Estimated by a model fitted to DFT

{"compound": "TiAl (101)/ZnO (10−10)", "method": "ML-predicted r2SCAN+rVV10", "remark": "this method failed a lab check: a work of adhesion's change between two substrates", "work of separation [J/m²]": 2.35}
{"compound": "Pa (101) deposited on ZnTiO3 (10-14)", "method": "ML-predicted r2SCAN+rVV10", "remark": "this method failed a lab check: work of separation", "work of separation [J/m²]": 3.26}
{"compound": "Ibam SiS2(100) on P63/mmc InGaO3(0001)", "method": "ML-predicted r2SCAN+rVV10", "work of separation [J/m²]": 0.19}
{"compound": "HfRu (111) deposited on Ta2C (0001)", "method": "ML-predicted r2SCAN+rVV10", "work of separation [J/m²]": 5.01}
{"compound": "SrS2 (112) deposited on Sr3Sn2O7 (100)", "method": "ML-predicted r2SCAN+rVV10", "work of separation [J/m²]": 0.77}
{"compound": "WN (10-10) deposited on TiIr3 (111)", "method": "ML-predicted r2SCAN+rVV10", "work of separation [J/m²]": 2.31}
{"compound": "I41md TaAs(001) on F-43m CdSe(100)", "method": "ML-predicted r2SCAN+rVV10", "remark": "this method failed a lab check: work of separation", "work of separation [J/m²]": 2.27}
{"compound": "CoAl (110) deposited on Mo (100)", "method": "ML-predicted r2SCAN+rVV10", "work of separation [J/m²]": 4.35}
{"compound": "Ni (111) deposited on Ba3In2O6 (001)", "method": "ML-predicted r2SCAN+rVV10", "remark": "this method failed a lab check: work of separation", "work of separation [J/m²]": 0.97}
{"compound": "Cu3Al (100) deposited on ε-GaSe (0001)", "method": "ML-predicted r2SCAN+rVV10", "remark": "this method failed a lab check: work of separation", "work of separation [J/m²]": 0.34}
{"compound": "Fm-3m AcH2(110) on C2/m Ni3Sn4(001)", "method": "ML-predicted r2SCAN+rVV10", "work of separation [J/m²]": 1.55}
{"compound": "Ra (110) deposited on CoGa3 (001)", "method": "ML-predicted r2SCAN+rVV10", "work of separation [J/m²]": 1.99}
{"compound": "SnF4 (001) deposited on WSe2 (0001)", "method": "ML-predicted r2SCAN+rVV10", "work of separation [J/m²]": 0.2}
{"compound": "P6222 NbSi2(10-11) on P63/mmc Co(10-10)", "method": "ML-predicted r2SCAN+rVV10", "work of separation [J/m²]": 4.34}
{"compound": "SrGd2O4 (100) deposited on MoSe2 (0001)", "method": "ML-predicted r2SCAN+rVV10", "work of separation [J/m²]": 0.47}
{"compound": "P63/mmc Ti2AlN(0001) on P4/nmm BiOCl(001)", "method": "ML-predicted r2SCAN+rVV10", "remark": "this method failed a lab check: work of separation", "work of separation [J/m²]": 1.79}
{"compound": "Fe (110)/ZnAl2O4 (001)", "method": "ML-predicted r2SCAN+rVV10", "remark": "this method failed a lab check: a work of adhesion's change between two substrates", "work of separation [J/m²]": 1.35}
{"compound": "P6222 NbSi2(10-10) on Pm-3m LaAlO3(110)", "method": "ML-predicted r2SCAN+rVV10", "remark": "this method failed a lab check: work of separation", "work of separation [J/m²]": 1.78}
{"compound": "Nb5Ge3 (101) deposited on Ag (111)", "method": "ML-predicted r2SCAN+rVV10", "work of separation [J/m²]": 2.36}
{"compound": "NbB2 (10-11) deposited on BaBiO3 (10-1)", "method": "ML-predicted r2SCAN+rVV10", "remark": "this method failed a lab check: work of separation", "work of separation [J/m²]": 2.75}
{"compound": "HfSi2 (010) deposited on La2SiO5 (100)", "method": "ML-predicted r2SCAN+rVV10", "remark": "this method failed a lab check: work of separation", "work of separation [J/m²]": 1.27}
{"compound": "Pt (001)/anatase-structured TiO2 (101)", "method": "ML-predicted r2SCAN+rVV10", "remark": "this method failed a lab check: a work of adhesion's change between two substrates", "work of separation [J/m²]": 0.92}
{"compound": "NbIr3 (100) deposited on trigonal Si3N4 (10-10)", "method": "ML-predicted r2SCAN+rVV10", "remark": "this method failed a lab check: work of separation", "work of separation [J/m²]": 3.18}
{"compound": "P63/m Ti3Se4(10-10) on F-43m BN(110)", "method": "ML-predicted r2SCAN+rVV10", "remark": "this method failed a lab check: work of separation", "work of separation [J/m²]": 1.25}
{"compound": "V2AlC (0001) deposited on LaAsTe (001)", "method": "ML-predicted r2SCAN+rVV10", "remark": "this method failed a lab check: work of separation", "work of separation [J/m²]": 2.44}
{"compound": "Pm-3m SrTl(111) on P63/mmc Pt2Si3(0001)", "method": "ML-predicted r2SCAN+rVV10", "work of separation [J/m²]": 1.75}
{"compound": "Cmcm Fe3Al2Si4(021) on Im-3m Cr(110)", "method": "ML-predicted r2SCAN+rVV10", "work of separation [J/m²]": 4.02}
{"compound": "NiB (010) deposited on Sr3Sn2O7 (100)", "method": "ML-predicted r2SCAN+rVV10", "remark": "this method failed a lab check: work of separation", "work of separation [J/m²]": 0.8}
{"compound": "Rb2HgO2 (110) deposited on Ba2ZnN2 (001)", "method": "ML-predicted r2SCAN+rVV10", "work of separation [J/m²]": 0.7}
{"compound": "YCu5 (0001) deposited on NbRu (110)", "method": "ML-predicted r2SCAN+rVV10", "work of separation [J/m²]": 3.78}
{"compound": "Pb(111) on Ta-ended TaN(0001) (ε-TaN structure)", "method": "ML-predicted r2SCAN+rVV10", "remark": "this method has passed no lab check, and failed one on pairs that react", "work of separation [J/m²]": 3.27}
{"compound": "Sb(0001) on Ti2N(110) (anti-rutile structure)", "method": "ML-predicted r2SCAN+rVV10", "remark": "this method has passed no lab check, and failed one on pairs that react", "work of separation [J/m²]": 2.28}